Surrogate-model predictions

* hexagonal PdTe (10-10)/L12 ThRh3 (100) interface: surrogate r2SCAN+rVV10 work of separation 3.24 J/m²
* L12 NbRh3 (100)/α-Ti3SiC2 (0001) interface: surrogate r2SCAN+rVV10 work of separation 5.89 J/m²
* cubic HfN (100)/fcc Pt (111) interface: surrogate r2SCAN+rVV10 work of separation 4.36 J/m²
* Ni (001) bonded to WSi2 (110): surrogate r2SCAN+rVV10 (remark: this method has passed no lab check, and failed one on pairs that react) work of separation 4.69 J/m²
* cubic ZnFe2O4 (100)/orthorhombic KAuO2 (010) interface: surrogate r2SCAN+rVV10 work of separation 0.82 J/m²
* fcc Rh (111)/monoclinic In2Ge2O7 (110) interface: surrogate r2SCAN+rVV10 (remark: this method failed a lab check: work of separation) work of separation 1.6 J/m²
* tetragonal Ta4N5 (001)/bcc Ta (110) interface: surrogate r2SCAN+rVV10 work of separation 3.37 J/m²
* orthorhombic LaRh (010)/cubic CsPbF3 (110) interface: surrogate r2SCAN+rVV10 (remark: this method failed a lab check: work of separation) work of separation 1.09 J/m²
* rhombohedral Bi4Se3 (0001)/hexagonal MnAs (10-10) interface: surrogate r2SCAN+rVV10 work of separation 0.54 J/m²
* cubic AuZn (110)/tetragonal MoSi2 (110) interface: surrogate r2SCAN+rVV10 work of separation 2.59 J/m²
* V (110) bonded to ReB2 (10−10): surrogate r2SCAN+rVV10 (remark: this method has passed no lab check, and failed one on pairs that react) work of separation 6.39 J/m²
* β-WP2 (010)/cubic ZrRu (111) interface: surrogate r2SCAN+rVV10 work of separation 3.54 J/m²
* tetragonal TaO2 (110)/hexagonal LaSeF (0001) interface: surrogate r2SCAN+rVV10 (remark: this method failed a lab check: work of separation) work of separation 1.55 J/m²
* bcc V (100)/trirutile MgSb2O6 (100) interface: surrogate r2SCAN+rVV10 (remark: this method failed a lab check: work of separation) work of separation 4.24 J/m²
* Pm-3n V3Sn(100) on P63/mmc Hf2S(0001): surrogate r2SCAN+rVV10 work of separation 3.69 J/m²
* cubic Li3Sb (111)/trigonal SrMg2Sb2 (0001) interface: surrogate r2SCAN+rVV10 work of separation 1.19 J/m²
* wurtzite CuI (10-10)/hexagonal CdS (10-10) interface: surrogate r2SCAN+rVV10 work of separation 0.68 J/m²
* D03 LaMg3 (100)/monoclinic NbTe2 (20-1) interface: surrogate r2SCAN+rVV10 work of separation 1.47 J/m²
* trigonal AgScSe2 (10-12)/cubic NaCl (100) interface: surrogate r2SCAN+rVV10 work of separation 0.44 J/m²
* cubic V3Ge (100)/α-MoB (001) interface: surrogate r2SCAN+rVV10 work of separation 3.96 J/m²
* I4/mcm Ta2Ni(101) on P63/mmc Sm(0001): surrogate r2SCAN+rVV10 work of separation 3.38 J/m²
* cubic PbS (100)/tetragonal AuI (001) interface: surrogate r2SCAN+rVV10 work of separation 0.26 J/m²
* orthorhombic Sr2Sn (100)/tetragonal Ba4Sb2O (001) interface: surrogate r2SCAN+rVV10 work of separation 0.97 J/m²
* Fm-3m CoSi2(111) on R3m MoS2(0001): surrogate r2SCAN+rVV10 (remark: this method failed a lab check: work of separation) work of separation 0.37 J/m²
* kesterite Cu2ZnSnS4 (100)/trigonal BaSb2O6 (10-12) interface: surrogate r2SCAN+rVV10 work of separation 1.09 J/m²
* Ir(001) on ZrC(001) (rock salt structure): surrogate r2SCAN+rVV10 (remark: this method has passed no lab check, and failed one on pairs that react) work of separation 3.85 J/m²
* tetragonal Mo2B (001)/rhombohedral BaTiO3 (11-20) interface: surrogate r2SCAN+rVV10 (remark: this method failed a lab check: work of separation) work of separation 1.87 J/m²
* hexagonal LaZn5 (10-10)/cubic TaN (100) interface: surrogate r2SCAN+rVV10 work of separation 1.7 J/m²
* tetragonal Ba4Sb2O (001)/cubic SrO (100) interface: surrogate r2SCAN+rVV10 work of separation 0.56 J/m²
* P63/mmc Ta3AlC2(0001) on P63mc ZnO(0001)A: surrogate r2SCAN+rVV10 (remark: this method failed a lab check: work of separation) work of separation 4.23 J/m²
* rhombohedral MgB9N (0001)/orthorhombic PbBr2 (001) interface: surrogate r2SCAN+rVV10 work of separation 0.53 J/m²
* cubic DyH2 (110)/monoclinic ScNbO4 (110) interface: surrogate r2SCAN+rVV10 (remark: this method failed a lab check: work of separation) work of separation 2.16 J/m²